These notes report only estimates from a machine-learned model of what the named methods would give, not calculations or measurements. Some random noise has been added.

What does surrogate HSE06 give for the pair binding energy for neutral defects (energy released on pairing) of a complex of a hafnium interstitial and a fluorine interstitial in zinc blende Si0.5Ge0.5 (modeled as an ordered alloy)? about 1.4 eV.
With surrogate HSE06, the pair binding energy (neutral defects, positive if bound) for the (Re_Zn + Al_i) complex in ZnGaInO4 (P2/m, an ordered alloy) is -0.8 eV.
The surrogate HSE06 result for the binding energy (positive if they attract) (between neutral defects) of a pair made of a Mn interstitial defect and Zn at a substitutional site in diamond-cubic Ge (Fd3̄m) is 1.80 eV.
As for a Fe(i)-Re(Ge) pair in zincblende Si0.5Ge0.5 (ordered alloy), the association energy (neutral pair from neutral constituents, > 0 is attractive) with surrogate HSE06 comes out at 1.9 eV.
The relaxed separation energy per unit area obtained with surrogate r2SCAN+rVV10 for an overlayer of CuAu (101) on tetragonal zirconia-structured ZrO$_{2}$ (001) with 10.1 atoms of Si per square nanometre at the buried interface (remark: this method failed a lab check: a work of adhesion's change between two substrates) is 1.1 J m⁻².
At the surrogate r2SCAN+rVV10 level, the work of separation (relaxed, with the impurity staying on whichever surface gives the lower energy) for an interface holding S at 2.6 atoms per nm² between La (001) and GaN (11-20) (remark: this method failed its lab check) is 2.71 J m⁻².
If you need the relaxed work of adhesion for Cu (001) bonded to Al-terminated V$_{2}$AlC (0001) with Mg at a dose of 6.0e14 cm^-2 in between (remark: this method has passed no lab check, and failed one on pairs that react), surrogate r2SCAN+rVV10 gives 1.9 J m⁻².
At the surrogate r²SCAN level, the film-substrate work of separation (including relaxation, with the impurity remaining on the surface where it is more stable) for Nb (110) in contact with Ru-terminated RuSi (111) across an interface containing 12.8 Cl atoms per square nanometre (remark: not checked against measurements) is 0.3 J m⁻².
Surrogate HSE06 puts the pairing energy for neutral defects (isolated defects minus complex) for a zirconium–nickel defect pair (ZrSi–NiSi) in diamond cubic elemental silicon (Fd-3m, #227) at about 1.94 eV.
Question: For the Mo/Si (110) heterointerface hosting Co at an interstitial site (remark: an idealized interface), what is the best-site segregation energy (interface minus semiconductor interior) in surrogate r²SCAN? Answer: -2.3 eV.
According to surrogate HSE06, the E_b (neutral defects, energy released on pairing) for a vacancy of Ge next to Zr on Ge's site in diamond-cubic Ge (Fd-3m) equals about 2.41 eV.
As for Sc (0001) on Si$_{2}$N$_{2}$O (110) with S at an areal density of 5.0 nm^-2 trapped beneath the film (remark: not checked against measurements), the work of separation after relaxation with surrogate r²SCAN comes out at 2.1 J m⁻².
